Estimated by a model fitted to DFT

We ran ML-estimated HSE06 on the first-neighbour pair formed by the In-on-Hf substitution and a vacancy on the Hf sublattice in monoclinic HfO2 and found that its binding energy with the Fermi level at the conduction band's bottom is -0.66 eV.
When migration of interstitial Ru in SiC (F-43m) (3C, charge +4) is calculated with ML-estimated r2SCAN, the migration enthalpy is 3.42 eV.